A machine-learned model estimated all of the following values to approximate the stated functional; they are not calculations or measurements. Some random noise has been added.

Note on the vacancy-dopant cluster CS3V in diamond-cubic germanium (remark: all defects neutral): cumulative binding energy with estimated HSE is 7.1 eV.
System: a cluster of three C substituted next to a vacancy in silicon-I with interstitial iron attached (remark: all defects neutral); functional: estimated HSE; binding energy of the added interstitial: 2.5 eV.
Density functional theory with estimated HSE puts the Eb for neutral pair from neutral constituents (energy released on pairing) for the Ta-Pt pair (TaGe–PtGe) in zinc-blende SiGe (alloy in an ordered configuration) at 1.7 eV.
Property: complex binding energy (neutral defects, positive means attraction); system: Cu at an interstitial site neighboring Fe at an interstitial site (Cuᵢ–Feᵢ) in diamond-cubic Ge; estimated HSE value: 1.2 eV.
For a system consisting of Cr on Si's site next to W on Si's site in diamond cubic Si (Fd-3m), the estimated HSE pair binding energy for neutral pair from neutral constituents (positive = bound) is about 1.4 eV.
In estimated HSE, the binding energy of the added interstitial associated with a vacant site bordered by one Ga in substitutional positions in diamond-cubic germanium (#227) with one manganese atom in an interstitial position attached (remark: all defects neutral) is 3.92 eV.
The estimated HSE total binding energy for the dopant-decorated vacancy Te2V in α-Ge (remark: all defects neutral) is 4.5 eV.
Q: What is the estimated HSE binding energy (positive if they attract) (between neutral defects) for a Ba–Ca defect pair (Ba_Si–Ca_Si) in diamond cubic elemental silicon (#227)? A: 2.6 eV.
For the complex formed by Be on the Si site and an interstitial vanadium atom in zinc-blende Si0.5Ge0.5 (an ordered alloy), estimated HSE gives the Eb for neutral defects (energy released on pairing) as 2.2 eV.
Evaluating the E_bind for neutral pair from neutral constituents (> 0 is attractive) for the complex formed by nitrogen replacing germanium and carbon replacing germanium in zinc blende Si0.5Ge0.5 (ordered alloy phase) with estimated HSE gives about 0.4 eV.
With the estimated HSE functional, the total binding energy for the vacancy-dopant cluster P2N2V in germanium (remark: all defects neutral) works out to 6.33 eV.
For the C2V complex in diamond-cubic Ge (Fd-3m) with hydrogen at an interstitial site attached, the trapping energy (energy released when the neutral cluster binds one more neutral interstitial) expected from estimated HSE is about 3.0 eV.
The estimated HSE number for the E_bind (neutral defects, positive if bound) of vanadium on Si's site next to interstitial Nb in diamond cubic Si (Fd-3m) is about 1.9 eV.
